{"compound": "TlGaAl₂S₅", "space_group": "#33", "method": "ML-r²SCAN+rVV10", "formation energy [eV/atom]": -1.06}